Estimates for ideal, clean interfaces

Crystal	Theory	Remark	Work of separation [J/m²]
film of Nb$_4$AlC$_3$(0001) on GaPO$_4$(0001)	ML-estimated r2SCAN+rVV10	this method failed a lab check: work of separation	2.85
film of ZrNi$_3$(10$\bar{1}$0) on LaNi$_2$(100)	ML-estimated r2SCAN+rVV10	-	3.57
Pt(111) on ilmenite-structured ZnTiO$_3$(10$\bar{1}$4)	ML-estimated r2SCAN+rVV10	this method failed a lab check: a work of adhesion's change between two substrates	1.19
film of ZrB$_{12}$(110) on Ta$_2$N(10$\bar{1}$0)	ML-estimated r2SCAN+rVV10	-	4.42
film of Sc$_3$InN(110) on Y$_5$Ge$_3$(10$\bar{1}$0)	ML-estimated r2SCAN+rVV10	-	2.09
Pd(001) on SiO$_2$(001) (α-cristobalite type)	ML-estimated r2SCAN+rVV10	this method failed a lab check: a work of adhesion's change between two substrates	1.7
film of ZnSnP$_2$(110) on CoF$_2$(100)	ML-estimated r2SCAN+rVV10	-	0.62
P213 RhSi(100) on P63/mmc Re(0001)	ML-estimated r2SCAN+rVV10	-	4.24
film of TaIr$_3$(100) on SrS$_2$(112)	ML-estimated r2SCAN+rVV10	this method failed a lab check: work of separation	2.54
film of Zr$_3$Te(110) on Bi$_2$SiO$_5$(100)	ML-estimated r2SCAN+rVV10	this method failed a lab check: work of separation	4.96
P63/mcm Hf5Ge3(10-10) on Pnma Ir2Si(100)	ML-estimated r2SCAN+rVV10	-	5.66
film of MoGe$_2$(001) on CaAgP(10$\bar{1}$0)	ML-estimated r2SCAN+rVV10	this method failed a lab check: work of separation	2.17
film of PtSe$_2$(0001) on Tb(0001)	ML-estimated r2SCAN+rVV10	-	2.54
film of Ir(110) on Ti$_2$AlN(10$\bar{1}$0)	ML-estimated r2SCAN+rVV10	-	3.75
R-3c PrAlO3(01-12) on R-3m B6O(01-12)	ML-estimated r2SCAN+rVV10	-	2.73
film of SiTe$_2$(10$\bar{1}$0) on Nd$_2$O$_3$(0001)	ML-estimated r2SCAN+rVV10	this method failed a lab check: work of separation	0.47
Sn(100) on andalusite-structured Al$_2$SiO$_5$(001)	ML-estimated r2SCAN+rVV10	this method failed a lab check: a work of adhesion's change between two substrates	0.55
Mg(0001) on NaCl(110) (rock salt structure)	ML-estimated r2SCAN+rVV10	this method failed a lab check: a work of adhesion's change between two substrates	0.33
film of CuInSe$_2$(101) on LuNiSb(110)	ML-estimated r2SCAN+rVV10	-	1.55
Ni(001) on B-ended ScB2(0001) (aluminium diboride structure)	ML-estimated r2SCAN+rVV10	this method has passed no lab check, and failed one on pairs that react	5.62
Cmcm YSi(010) on Pnma SrHfO3(001)	ML-estimated r2SCAN+rVV10	this method failed a lab check: work of separation	1.41
P4/nmm BaHI(001) on Cmc21 Rb2S3(010)	ML-estimated r2SCAN+rVV10	-	0.26
Pnma Fe3C(110) on P6/mmm YbSi2(11-20)	ML-estimated r2SCAN+rVV10	-	2.54
film of Ir(100) on NdPdBi(110)	ML-estimated r2SCAN+rVV10	this method failed a lab check: work of separation	3.48